Estimated by a model fitted to DFT

cubic TmIn3 (110) on top of cubic ScPdSb (110) was studied in ML-r2SCAN+rVV10 (remark: this method failed a lab check: work of separation), where its work per unit area to separate the interface into two free surfaces equals 2.3 J/m². R-3m TlBiTe2(10-14) on I41/amd ZrSiO4(110) was studied in ML-r2SCAN+rVV10, where its work per unit area to separate the interface into two free surfaces equals 0.4 J/m². hexagonal TaB2 (10-11) on top of cubic LuIr2 (110) was studied in ML-r2SCAN+rVV10, where its work per unit area to separate the interface into two free surfaces equals 4 J/m². Within ML-r2SCAN+rVV10, tetragonal CuAl2 (110) on top of tetragonal NbP (001) is found to have a work per unit area to separate the interface into two free surfaces of 3.7 J/m². Pm-3m Ti3InN(100) on I4/m Nb4N5(001) was studied in ML-r2SCAN+rVV10, where its work per unit area to separate the interface into two free surfaces equals 5.6 J/m². tetragonal WSi2 (001) on top of cubic PbS (100) was studied in ML-r2SCAN+rVV10 (remark: this method failed a lab check: work of separation), where its work per unit area to separate the interface into two free surfaces equals 1.2 J/m². P63/mmc Ti(10-11) on Fd-3m Ge(111) was studied in ML-r2SCAN+rVV10 (remark: this method failed a lab check: work of separation), where its work per unit area to separate the interface into two free surfaces equals 2.9 J/m². P4/mmm FePt(100) on Im-3m Cr(110) was studied in ML-r2SCAN+rVV10, where its work per unit area to separate the interface into two free surfaces equals 4.9 J/m². Fm-3m Cu(111) on Fd-3m Ag2MoO4(111) was studied in ML-r2SCAN+rVV10 (remark: this method failed a lab check: work of separation), where its work per unit area to separate the interface into two free surfaces equals 1.2 J/m². the ScN (001)–Pd (111) interface was studied in ML-r2SCAN+rVV10 (remark: this method failed its lab check), where its reversible work per unit area to separate the interface into two free surfaces equals 2.2 J/m². tetragonal In (101) on top of hexagonal Mg (10-10) was studied in ML-r2SCAN+rVV10, where its work per unit area to separate the interface into two free surfaces equals 1.3 J/m². Within ML-r2SCAN+rVV10, P63/mmc Cd(0001) on I4/mmm Gd2BiO2(101) is found to have a work per unit area to separate the interface into two free surfaces of 0.6 J/m². Within ML-r2SCAN+rVV10, monoclinic HgCdO2 (100) on top of orthorhombic Ba3GeO (010) is found to have a work per unit area to separate the interface into two free surfaces of 1.2 J/m². Within ML-r2SCAN+rVV10, rhombohedral CaPdF6 (01-12) on top of cubic ZnAl2O4 (111) is found to have a work per unit area to separate the interface into two free surfaces of 1.9 J/m². Within ML-r2SCAN+rVV10, cubic NdTe (100) on top of tetragonal NbAs (001) is found to have a work per unit area to separate the interface into two free surfaces of 2.2 J/m². rhombohedral Zr3O (0001) on top of tetragonal CdAs2 (110) was studied in ML-r2SCAN+rVV10 (remark: this method failed a lab check: work of separation), where its work per unit area to separate the interface into two free surfaces equals 2.8 J/m². tetragonal Hf2Si (001) on top of cubic PbS (100) was studied in ML-r2SCAN+rVV10 (remark: this method failed a lab check: work of separation), where its work per unit area to separate the interface into two free surfaces equals 2.9 J/m². the MgF2 (101)–NiAl (110) interface was studied in ML-r2SCAN+rVV10 (remark: this method failed a lab check: a work of adhesion's change between two substrates), where its reversible work per unit area to separate the interface into two free surfaces equals 0.5 J/m². Within ML-r2SCAN+rVV10, I-4 Ni3P(100) on Cmcm ScGe2(010) is found to have a work per unit area to separate the interface into two free surfaces of 3.2 J/m². cubic Cu (111) on top of trigonal Ag2F (01-11) was studied in ML-r2SCAN+rVV10, where its work per unit area to separate the interface into two free surfaces equals 2 J/m². Within ML-r2SCAN+rVV10, I4/mmm TaNi2(001) on Pnnm CuSe2(001) is found to have a work per unit area to separate the interface into two free surfaces of 3.1 J/m². tetragonal PdHg (101) on top of monoclinic Sc2Si2O7 (010) was studied in ML-r2SCAN+rVV10 (remark: this method failed a lab check: work of separation), where its work per unit area to separate the interface into two free surfaces equals 0.7 J/m². Sc(0001) on CaWO4(001) (scheelite structure) was studied in ML-r2SCAN+rVV10 (remark: this method failed a lab check: a work of adhesion's change between two substrates), where its reversible work per unit area to separate the interface into two free surfaces equals 2 J/m². Pm-3m NdCd(100) on P-4m2 Ga2AsP(112) [zincblende (110)] was studied in ML-r2SCAN+rVV10 (remark: this method failed a lab check: work of separation), where its work per unit area to separate the interface into two free surfaces equals 2.2 J/m². Within ML-r2SCAN+rVV10, cubic Ir3Ge7 (100) on top of cubic Li (110) is found to have a work per unit area to separate the interface into two free surfaces of 2.2 J/m². orthorhombic Ni3B (001) on top of monoclinic ZnV2O6 (001) was studied in ML-r2SCAN+rVV10 (remark: this method failed a lab check: work of separation), where its work per unit area to separate the interface into two free surfaces equals 1.7 J/m². Within ML-r2SCAN+rVV10, cubic YSb (100) on top of monoclinic As2S3 (010) (remark: this method failed a lab check: work of separation) is found to have a work per unit area to separate the interface into two free surfaces of 0.5 J/m². orthorhombic TiB (101) on top of orthorhombic TiGe2 (111) was studied in ML-r2SCAN+rVV10, where its work per unit area to separate the interface into two free surfaces equals 3.7 J/m². Within ML-r2SCAN+rVV10, trigonal Li2CeP2 (0001) on top of trigonal CaMg2N2 (0001) is found to have a work per unit area to separate the interface into two free surfaces of 0.7 J/m². Within ML-r2SCAN+rVV10, tetragonal SnO2 (100) on top of orthorhombic FeAs2 (010) is found to have a work per unit area to separate the interface into two free surfaces of 1 J/m². P-31c Ti3O(0001) on Pm-3m Sc3InN(110) was studied in ML-r2SCAN+rVV10, where its work per unit area to separate the interface into two free surfaces equals 2.5 J/m². tetragonal Pt3Ge (101) on top of hexagonal Be (10-11) was studied in ML-r2SCAN+rVV10, where its work per unit area to separate the interface into two free surfaces equals 3.9 J/m².